README: all listed values are machine-learned estimates of what the stated method would give and should not be cited as calculations or measurements. Some random noise has been added.

The entry for an extra Na atom between lattice sites trapped by the AsV cluster in α-germanium (remark: all defects neutral) records the ML-estimated HSE interstitial-to-cluster binding energy as 1.8 eV.
The table lists the ML-estimated HSE binding energy for neutral pair from neutral constituents (energy released on pairing) for the Pt-Zn pair (Ptᵢ–Znᵢ) in Si-I as 0.69 eV.
The entry for the Na_Si–Ag_i center in zincblende Si0.5Ge0.5 (F-43m, modeled as an ordered alloy) records the ML-estimated HSE binding energy Eb (neutral pair from neutral constituents, positive = bound) as 2.75 eV.
Turning to the complex formed when the Cu interstitial joins a dopant-vacancy complex of composition GeV in diamond cubic Si (Fd3̄m), the ML-estimated HSE neutral-interstitial binding energy amounts to 3.81 eV.
The ML-estimated HSE binding energy E_b (neutral defects, positive means attraction) for N on Ge's site next to interstitial Nb in zinc-blende SiGe (F-43m, an ordered alloy) is 2.1 eV.
The ML-estimated HSE prediction for the binding energy (positive if they attract) (between neutral defects) of the Sr-Zr pair (Sr_Si–Zr_Ge) in zinc-blende Si0.5Ge0.5 (an ordered alloy) is about 2.6 eV.
Our ML-estimated HSE estimate of the binding energy (positive if they attract) (between neutral defects) for Zr on Si's site next to interstitial Cr in diamond cubic Si (Fd-3m) is 1.2 eV.
At the ML-estimated HSE level, the E_b (neutral pair from neutral constituents, positive means attraction) for a vanadium substitutional paired with a Mn substitutional in diamond cubic Si is 2.79 eV.
The ML-estimated HSE result for the E_bind for neutral defects (energy released on pairing) of Na on Ge's site next to Ta on Ge's site in zinc-blende SiGe (F-43m, an ordered alloy) is about 1.38 eV.
With ML-estimated HSE, the incremental interstitial binding energy for the defect in diamond-cubic germanium made by adding an interstitial B atom to a vacancy with one Al on neighbouring lattice sites (remark: all defects neutral) is 4.61 eV.
The ML-estimated HSE functional places the interstitial-to-cluster binding energy for the N_i defect held at a dopant-vacancy complex of composition B2V in diamond cubic Si (Fd-3m) (remark: all defects neutral) at about 3.62 eV.
With ML-estimated HSE, the E_b (neutral pair from neutral constituents, positive = bound) for the vacancy–Cu complex (V_Si–Cu_i) in silicon (Si) is 3.4 eV.
In the ML-estimated HSE description of interstitial platinum next to interstitial ruthenium (Pt_i–Ru_i) in zincblende SiGe (modeled as an ordered alloy), the complex binding energy (neutral pair from neutral constituents, energy released on pairing) is 0.8 eV.
Here the total complex binding energy (summed formation energies of the neutral constituents minus that of the neutral cluster) for the AsN3V complex in α-Ge is given by ML-estimated HSE as 7.0 eV.
Based on ML-estimated HSE, the E_b for neutral pair from neutral constituents (> 0 is attractive) for Naᵢ–Bi_{Ge} in zinc-blende Si₀.₅Ge₀.₅ (#216, chemically ordered alloy) is estimated at about 0.3 eV.
